Calculated results with some random noise added

Compound, Space group, System, Method, Remark, Result
diamond-cubic Ge, Fd-3m, substitutional S on the Ge sublattice, approximate HSE06, -, +1/0 thermodynamic level (from VBM) -0.06 eV
HfO2, Pca21, La-on-Hf substitution immediately neighbouring a single Sc atom replacing Hf, approximate HSE06, the host may rearrange around La_Hf–Sc_Hf(0), thermodynamic 0/-2 level above the valence band 1.07 eV
A-La2O3, -, V_O-H_i complex, approximate HSE06, the atom fills the vacancy, transition level for +3/+1 relative to the VBM 1.85 eV
α-Al2O3, -, Ca substituting for Al next to Y substituting for Al, approximate HSE06, -, +2/+1 thermodynamic level (from VBM) 0.29 eV
rhombohedral LaAlO3, -, nearest-neighbor pair of a nitrogen atom occupying an oxygen site and a Ca_La substitution, approximate HSE06, the host may rearrange around Ca_La–N_O(+1), location of ε(+1/-1) above the valence band edge 2.34 eV
bulk 2H-MoS2, -, P on S's site next to a vacancy of Mo, approximate HSE06, P_S–v_Mo(-1) can rearrange into a lower defect; P_S–v_Mo can rearrange into a lower defect, ε(-1/-2) above the valence band maximum 0.63 eV
rutile SnO2, -, Zn_Sn-Zn_Sn pair, approximate HSE06, the host may rearrange around Zn_Sn–Zn_Sn(+2); the host may rearrange around Zn_Sn–Zn_Sn(0), transition level above valence band (+2/0) -0.06 eV
h-BN, -, nearest-neighbor pair of substitutional Si on the B sublattice and substitutional N on the B sublattice, approximate HSE06, the host may rearrange around N_B–Si_B(0); the host may rearrange around N_B–Si_B(-1), E(0/-1) − E_VBM 4.16 eV
hexagonal GaN, -, complex of B on the Ga sublattice and the F-on-N substitution at nearest-neighbour separation, approximate HSE06, -, ε(+2/0) referenced to the valence band edge 2.94 eV
C, Fd-3m, As substituting for C next to N in place of one C atom, approximate HSE06, -, thermodynamic +1/0 level above the valence band 2.72 eV
bixbyite In2O3, -, O at an interstitial site adjacent to O at an interstitial site, approximate HSE06, -, +1/0 ionization level above the VBM 1.09 eV
periclase (MgO), -, 1NN complex of N occupying one O site with Ga at a site normally held by Mg, approximate HSE06, -, +2/+1 level relative to the VBM 0.62 eV